Output of a DFT surrogate (not first-principles results).

Formula  Space group  Theory  Result
Ge1 La2 Pt5  Cm  ML-r²SCAN  orientation-averaged linear expansion coefficient α(300 K) 10.3 ppm/°C
Bi3 Ga4 In1 Sn4  P1̄  ML-r2SCAN+rVV10  orientation-averaged linear expansion coefficient α(300 K) 16.2 ppm/°C
ZnSiAs2  I-42d  ML-r2SCAN, quasi-harmonic to first order  direction-averaged linear expansion coefficient αL(300 K) computed with the r2SCAN functional 6.5 ppm/°C
Au1 Ga3  P4₂/mnm  ML-r²SCAN  orientation-averaged linear expansion coefficient α(300 K) 18.3 ppm/°C
AgZn2AlSe4  I-42m  ML-r2SCAN, quasi-harmonic to first order  direction-averaged linear expansion coefficient αL(300 K) computed with the r2SCAN functional 7.5 ppm/°C
Y18Ti6Co12C17  Imm2  ML-r2SCAN, quasi-harmonic to first order  direction-averaged linear expansion coefficient αL(300 K) computed with the r2SCAN functional 6.6 ppm/°C
B1 O4 V1  I4₁/a  ML-r²SCAN  orientation-averaged linear expansion coefficient α(300 K) 7.9 ppm/°C
Au2TiAl  Fm-3m  ML-r²SCAN  orientation-averaged linear expansion coefficient α(300 K) 14.5 ppm/°C
Nb2 O4 Sr1  Pbcm  ML-r2SCAN, quasi-harmonic to first order  direction-averaged linear expansion coefficient αL(300 K) computed with the r2SCAN functional 6.2 ppm/°C
Ir3 O8 Ru1  Immm  ML-r²SCAN  orientation-averaged linear expansion coefficient α(300 K) 3.5 ppm/°C
B3 C2 Ga3 N4 Na5  I4̄m2  ML-r2SCAN, quasi-harmonic to first order  direction-averaged linear expansion coefficient αL(300 K) computed with the r2SCAN functional 14.7 ppm/°C
B5 In1 Sc3  P6̄  ML-r2SCAN, quasi-harmonic to first order  direction-averaged linear expansion coefficient αL(300 K) computed with the r2SCAN functional 8.3 ppm/°C
Na1 O8 Pt1 S2  Cm  ML-r²SCAN  orientation-averaged linear expansion coefficient α(300 K) 17.0 ppm/°C
Ac1 B2 Lu1 O6  P4₂/nmc  ML-r2SCAN, quasi-harmonic to first order  direction-averaged linear expansion coefficient αL(300 K) computed with the r2SCAN functional 5.4 ppm/°C
Bi1 Pr1 Rh1  Cmcm  ML-r2SCAN+rVV10, quasi-harmonic to first order  direction-averaged linear expansion coefficient αL(300 K) computed with the r2SCAN functional 12.4 ppm/°C
Sc3Ni2Nb4  Cmcm  ML-r2SCAN, quasi-harmonic to first order  direction-averaged linear expansion coefficient αL(300 K) computed with the r2SCAN functional 9.0 ppm/°C